According to ML-r2SCAN+U, with HSE06's ε∞, MgAs$_{4}$O$_{9}$ (P4/n) has a static relative permittivity of 10.
According to ML-r2SCAN meta-GGA, Cu$_{2}$ZnTiO$_{4}$ (I$\bar{4}$2m) has a static relative permittivity of 13.
At the ML-r2SCAN meta-GGA level, RbAlSi$_{3}$O$_{8}$ (P$\bar{1}$) shows a static relative permittivity of 5.5.
According to ML-r2SCAN and r2SCAN+rVV10, MgCaBaSb2 (Cmc2_1) has a static relative permittivity of 16.
At the ML-r2SCAN meta-GGA level, Bi$_{24}$V$_{2}$O$_{41}$ (P222) shows a static relative permittivity of 53.
At the ML-r2SCAN meta-GGA level, CsInSiO4 (R3) shows a static relative permittivity of 7.
According to ML-r2SCAN and r2SCAN+rVV10, CdScAsS (R3m) has a static relative permittivity of 17.
According to ML-HSE06 hybrid DFT, NiZr$_{2}$O$_{5}$ (Cmcm) has a static relative permittivity of 14.
According to ML-r2SCAN+U and HSE06, Sr$_{3}$Fe$_{2}$O$_{4}$F$_{2}$ (I4/mmm) has a static relative permittivity of 14.
According to ML-r2SCAN meta-GGA, NaPb$_{4}$AlO$_{4}$(CO$_{3}$)$_{2}$ (I$\bar{4}$2m) has a static relative permittivity of 28.
According to ML-r2SCAN meta-GGA, K2LiAsO4 (P21/c) has a static relative permittivity of 7.
At the ML-r2SCAN+U and HSE06 level, breathing pyrochlore LiInCr$_{4}$O$_{8}$ shows a static relative permittivity of 9.
According to ML-r2SCAN meta-GGA, LaGdTe4O11 (C2/c) has a static relative permittivity of 18.
According to ML-r2SCAN and r2SCAN+rVV10, K3Sc3ZrS8 (R-3m) has a static relative permittivity of 15.
According to ML-r2SCAN and r2SCAN+rVV10, C$_{18}$H$_{12}$Dy$_{2}$O$_{14}$ (P6$_{3}$/m) has a static relative permittivity of 5.1.
At the ML-r2SCAN+U and HSE06 level, CoTmO5P (Pnma) shows a static relative permittivity of 10.